Estimated by a model fitted to DFT

We ran ML-estimated r²SCAN+rVV10 on hexagonal MoP(10-11) on an orthorhombic TiGe$_{2}$(010) substrate and found that its work of separation per unit area is 2.98 J/m2.